About these data: all values are estimated by a machine-learned model of the named method and are neither calculated nor measured. Some random noise has been added.

Result for the complex formed when an extra Pd atom between lattice sites joins a single Te2V defect in diamond cubic Si (Fd-3m), ML-predicted HSE06 level, trapping energy (energy released when the neutral cluster binds one more neutral interstitial): about 2.53 eV.
Note on Na at an interstitial site trapped by a vacancy with four Ga on neighbouring lattice sites in Ge (germanium) (remark: all defects neutral): interstitial-to-cluster binding energy with ML-predicted HSE06 is about 1.55 eV.
Question: For the S3SeV complex in diamond cubic elemental silicon, what is the total binding energy (fully separated minus clustered, neutral charge states throughout) in ML-predicted HSE06? Answer: about 10.92 eV.
Going by ML-predicted HSE06, the vacancy-dopant cluster binding energy (amount by which the neutral cluster lies below all its isolated neutral parts) for a monovacancy with two In and two C substituted in its first shell in diamond cubic silicon should be about 3.8 eV.
Property: binding energy (positive if they attract) (between neutral defects); system: a pair made of As at the Si position and an interstitial Co atom ($\mathrm{As_{Si}}$–$\mathrm{Co_{i}}$) in zinc blende SiGe (ordered alloy); ML-predicted HSE06 value: 0.56 eV.
The ML-predicted HSE06 prediction for the E_bind (positive means attraction) for neutral defects of Ca on Si's site next to interstitial O in zinc-blende SiGe (F-43m, an ordered alloy) is about 1.4 eV.
In this work, the association energy (neutral defects, energy cost of separating the pair) for a pair made of interstitial F and substitutional Na in Ge at the ML-predicted HSE06 level is 2.23 eV.
For reference, the ML-predicted HSE06 binding energy E_b for neutral defects (positive if bound) for a substitutional fluorine impurity at the germanium site neighboring a substitutional gold impurity at the germanium site (F_Ge–Au_Ge) in zincblende SiGe (alloy with ordered site occupancy) is about 1.6 eV.
With ML-predicted HSE06, the interstitial detachment energy (cost of moving the added interstitial far from the cluster, all species neutral) for an extra S atom between lattice sites attached to a complex of one vacancy and three Ga on adjoining lattice sites in silicon is 6.2 eV.
